Estimates, from a fitted model

ML-estimated minimum direct gap [eV]:
Ga₂Sb₄Pb₄S₁₃ [Pbam, No. 55]: 1.79
WS₁.₉O₀.₁: 1.85
GdBi₃Se₆: 0.85
indium aluminum selenide In₀.₈₇₃Al₀.₀₉₇Se₂: 2.07
CeTeS: 0.79
YbYSe3: 1.17
Si₀.₀₆₈Ge₀.₉₁₆Sn₀.₀₁₅₅Sb₀.₀₀₀₅: 0.87
niobium silver gold chloride Nb₂AgAuCl₁₄: 1.85
cesium aluminum nickel fluoride Cs₃AlNi₇F₁₉: 5.57
CsGa2O5: 5.13
silver lead oxide Ag₂PbO₃: 0.77
Ga0.05Ge0.95: 0.75
potassium palladium silicide K₂PdSi₂: 1.52
Na4GeS4: 3.68
neodymium tungsten nitride NdWN₃: 2.09
Tb₂P₇N₁₂: 4.69
Co3PS4: 1.08
Hf2Al2O7: 5.78
O₀.₄₂Te₀.₅₈: 1.74
Bi₂Te₂.₃S₀.₇: 0.27
barium yttrium vanadium oxide Ba₂YVO₆: 3.49
S₄RhP: 1.93
Ba₃N₂ (barium nitride): 0.93
Mo₂K₃AsSe₁₁: 1.60
Au₃Pt₃Ga₃Yb₂O₁₅: 1.85
nickel indium selenide NiIn₂Se₄ [P3̄m1, No. 164]: 1.10
GeS0.71Se0.29: 1.45
Al₂CO (aluminum monoxycarbide): 3.50
Na3P9.9Si1.1: 2.25
Cs₃P₆N₁₁: 4.87
vanadium iron oxide V₀.₈Fe₁.₂O₃: 1.40
chromium nickel tungsten oxide Cr₀.₁₆Ni₀.₈₄WO₄: 2.76